Estimated by a model fitted to DFT

Crystal, Symmetry, System, Method, Remark, Result
α-Al2O3, -, extra Li atom between lattice sites immediately neighbouring one N atom in place of a host O atom, surrogate HSE06, shallow levels aren't counted, ε(+4/+2) − E_V 0.67 eV
periclase (MgO), -, Br on O's site next to Nb on Mg's site, ML-HSE06, shallow levels aren't counted, +2/+1 thermodynamic level (from VBM) 4.7 eV
tetragonal SrTiO3, -, Ca_Ti-Cu_i pair, surrogate HSE06, shallow levels aren't counted, energy of the +2/0 transition above the valence band top 0.73 eV
"hafnon, HfSiO4", -, "nearest-neighbor pair of an extra, interstitial hafnium atom and sodium replacing a silicon atom", surrogate HSE06, shallow levels aren't counted, ε(+1/-1) referenced to the valence band edge 4.47 eV
monoclinic Ga2O3, -, complex of a Fe atom occupying a Ga site and a Ti atom occupying a Ga site, ML-HSE06, shallow levels aren't counted, transition level for 0/-1 relative to the VBM 4.04 eV
monoclinic ZrO2, -, Y occupying one Zr site adjacent to Se substituting for O, estimated HSE06, shallow levels aren't counted, location of ε(+3/+1) above the valence band edge 1.12 eV
zinc-blende GaP, F-43m, "complex of interstitial Cu and an extra, interstitial H atom", surrogate HSE06, shallow levels aren't counted, thermodynamic charge transition level (+2/0) from the valence band 0.63 eV
bulk 2H-WSe2, -, Li on W's site next to interstitial Mn, ML-HSE06, shallow levels aren't counted, position of the -1/-2 level above the VBM 1.05 eV
w-AlN, -, Mn replacing an Al atom beside a Ga atom occupying an Al site, surrogate HSE06, shallow levels aren't counted, transition level above valence band (+1/0) 1.33 eV
monoclinic HfO2, -, As on Hf's site next to interstitial H, estimated HSE06, shallow levels aren't counted, location of ε(-2/-4) above the valence band edge 5.14 eV
rutile SnO2, -, 1NN complex of substitutional Cl on the O site with B on the Sn sublattice, estimated HSE06, shallow levels aren't counted, transition level for +1/0 relative to the VBM 0.77 eV
α-quartz silicon(IV) oxide, P3221, pair made of an interstitial vanadium atom and an interstitial vanadium atom, ML-HSE06, shallow levels aren't counted, charge-state transition level (+4/+2) referenced to the VBM 2.35 eV
silicon, -, F_i-Li_i complex, ML-predicted HSE06, shallow levels aren't counted, thermodynamic +2/0 level above the valence band 0.29 eV
wurtzite GaN, -, Cu at an interstitial site next to Mn on the Ga sublattice, ML-estimated HSE06, shallow levels aren't counted, +1/0 ionization level above the VBM 1.39 eV
A-type La2O3, -, nearest-neighbor pair of a chlorine atom at an interstitial site and fluorine replacing an oxygen atom, ML-estimated HSE06, shallow levels aren't counted, (0/-2) level measured from the valence band maximum 4.96 eV
bixbyite In2O3, -, complex of Ca replacing an In atom and P in place of one O atom, surrogate HSE06, shallow levels aren't counted, transition level above valence band (+4/+2) 1.79 eV
β-Si3N4, -, complex of a Nb atom occupying a Si site and Sn replacing a Si atom, surrogate HSE06, shallow levels aren't counted, thermodynamic charge transition level (+1/0) from the valence band 3.12 eV
"Hf0.5Zr0.5O2 in hafnia's polar orthorhombic form, with Hf and Zr in alternate (001) planes", -, Ti_Hf substitution beside As replacing a Hf atom, surrogate HSE06, shallow levels aren't counted, transition level above valence band (-1/-2) 3.86 eV
zinc-blende InP, -, one Ti atom in place of a host In atom and W at a site normally held by In side by side, surrogate HSE06, shallow levels aren't counted, transition level above valence band (+1/0) 1.18 eV
zinc-blende GaAs, -, C_As-F_As complex, surrogate HSE06, shallow levels aren't counted, ε(+1/0) above the valence band maximum 0.96 eV
2H-MoS2, P63/mmc, Cu_Mo-Ta_Mo complex, ML-predicted HSE06, shallow levels aren't counted, thermodynamic 0/-1 level above the valence band 0.22 eV
rutile TiO2, -, first-neighbour pair formed by a single Zr atom replacing Ti and one Lu atom in place of a host Ti atom, estimated HSE06, shallow levels aren't counted, location of ε(+1/0) above the valence band edge 0.33 eV
4H-SiC, -, interstitial Li next to interstitial Si, ML-estimated HSE06, shallow levels aren't counted, transition level above valence band (+1/0) 2.34 eV
wurtzite ZnO, -, Zr on the Zn sublattice as a nearest neighbour of the P_O substitutional defect, surrogate HSE06, shallow levels aren't counted, position of the +3/+2 level above the VBM 0.16 eV